Properties predicted by machine learning for possibly hypothetical materials (not simulated directly).

Compound  Space group  Functional  Maximum plasma energy ħω_p [eV]
MgMnSi  Pnma  ML-r²SCAN  2.4
tetragonal CoAlBe4Zr2  I-4  ML-r²SCAN+rVV10  2.2
CaPt2Sc2  I4/mmm  ML-r²SCAN  3.8
hexagonal Rh3Ta2Si  P63/mmc  ML-r²SCAN  4.2
YZr3Sb2  I4mm  ML-r²SCAN  3.7
Au9MgAl2  P4/mmm  ML-r²SCAN  7.4
orthorhombic NiCeNaS3  Cmcm  ML-r²SCAN  1.8
monoclinic In3BaGe2  C2/m  ML-r²SCAN  3.5
WIr2  P-3m1  ML-r²SCAN  6.7
orthorhombic Al3GaZr3  Pbam  ML-r²SCAN  3.3
orthorhombic AuAg3Ca4  Pmm2  ML-r²SCAN  5.2
hexagonal SnAgPr  P63mc  ML-r²SCAN  1.7